Estimates, from a fitted model

# ML-estimated bulk modulus [GPa]; ML-estimated hardness [GPa]; ML-estimated formation enthalpy [eV/atom]; ML-estimated modulus of rigidity [GPa]; ML-estimated Debye temperature [K]
AlFe2C 180 7.8 -0.17 96 550
Na2HfF6 43.9 1.91 -3.67 24.9 340
Fe2.721Al0.05Mn0.203O4 183 8.3 -1.74 63 540
Yb2Ti2Ir2O11 172 9.7 -2.54 64 390
PdZnO2 153 6.5 -1.16 53 380
CrCoO$_2$ 175 8.9 -1.76 75 510
Ga$_2$GeO$_5$ 135 8.6 -2.16 66 520
Cl$_{0.01}$Br$_{0.99}$ (Cmce, #64) 7.6 0.326 -0.08 4.63 120
LaMg$_5$Rh 52 2.95 -0.31 26.4 300
Si$_5$Ni$_4$ 164 9.1 -0.41 75 490
CeB$_4$BrO$_8$ 63 8.3 -2.73 37.4 440
Cd$_2$GeS$_4$ 44.4 2.30 -0.67 18.1 240
YTe$_2$ 61 1.97 -1.34 28.8 220
KEuAs$_4$Co$_4$ 47.0 4.80 -0.54 33.7 240